Formula & Symmetry & Method & Absorptive part of the interband relative permittivity at 1.5 eV \\
\hline
Cu4Hf3 & I4/mmm & ML-DFT (r2SCAN) & 21 \\
Rh5OsHfY3La2 & I4/mmm & ML-DFT (r2SCAN) & 22 \\
Sc10Al5Ga27Rh18 & P4/mmm & ML-DFT (r2SCAN) & 23 \\
Mg8Y3 & Immm & ML-DFT (r2SCAN) & 22 \\
SnGaCa2 & Fm-3m & ML-DFT (r2SCAN) & 17 \\
W2Rh2Ir2CuFe4Zr & I-4m2 & ML-DFT (r2SCAN) & 35 \\
BaSr2Pt2 & P4/mbm & ML-DFT (r2SCAN) & 15 \\
Sr24Ho5 & I-43m & ML-DFT (r2SCAN) & 14 \\
Ir5Ta6La4Sr5 & Cmcm & ML-DFT (r2SCAN) & 20 \\
Mg5W6Te & Cmmm & ML-DFT (r2SCAN) & 26 \\
Nb5Sc2La3C5 & Pmmn & ML-DFT (r2SCAN) & 21 \\
Fe4SmB & P6/mmm & ML-DFT (r2SCAN) & 28 \\